Within ML-hybrid DFT (HSE06), substitutional vanadium on the As site in BeGeAs$_2$ in I$\bar{4}$2d (remark: further charges may be stable) is found to have an E$_c$ − ε(0/-) of 0.72 eV.

Na4H2BrCl in P2/m was studied in ML-r2SCAN+rVV10 shifted to the HSE06 gap, where its absorption coefficient at 589 nm from direct transitions equals 0.0 per μm.

Within ML-r2SCAN+rVV10 with HSE06 band edges, Fm$\bar{3}$m Au(100) on top of P2/c ScTaO$_4$(010) (remark: this method failed a lab check) is found to have a Schottky barrier to the valence band of 3.55 eV.

Within ML-DFT (r2SCAN), Na$_2$Sr$_6$Ru$_2$V$_2$O$_{17}$ in P6$_3$/mmc is found to have an estimated dE_g^dir/d ln V of 0.83 eV.

Within ML-DFT (r2SCAN), EuIr$_2$Al$_9$ in P6/mmm is found to have an absorption cross section per unit volume of a small sphere in water from 400 to 700 nm of 9.1 μm²/μm³.

Sb6MgTe10 in R-3m was studied in ML-r2SCAN+rVV10, where its specific heat c$_v$ at 298 K equals 0.203 J/g·K.

Within ML-DFT (r2SCAN), AcY$_3$Si$_3$Mo$_6$N$_{20}$ in P1 is found to have an ω$_{max}$ of 1049 cm-1.

Within ML-DFT (r2SCAN), lanthanum vanadate in I4$_1$/amd is found to have an elastic tensor component C$_{13}$ of 84 GPa.

Within ML-DFT (r2SCAN), BaNb$_4$O$_{11}$ in P6$_3$22 is found to have an electronic polarizability α$_e$ of 30.6 Å³ per formula unit.

Within ML-HSE06 with spin–orbit coupling, the AlAs$_{0.4375}$P$_{0.5625}$/AlAs$_{0.5625}$P$_{0.4375}$ interface, pseudomorphic on In$_{0.0625}$Ga$_{0.9375}$P(001) is found to have an estimated E$_g$(AlAs$_{0.5625}$P$_{0.4375}$) of 1.85 eV.

RaGdSc$_4$HO$_8$ in P1 was studied in ML-r2SCAN shifted to the HSE06 gap, where its c-axis refractive index at 589 nm equals 2.02.

CsCuAl$_2$S$_4$ in Ama2 was studied in ML-r2SCAN+rVV10, where its cohesive energy per atom equals 4.33 eV per atom.